Surrogate-model predictions

ML-predicted r²SCAN+rVV10 predicts that the tetragonal In(101)/rhombohedral NaInS2(10-11) interface (remark: this method failed a lab check: work of separation) has a work of interfacial separation of 0.4 J/m2.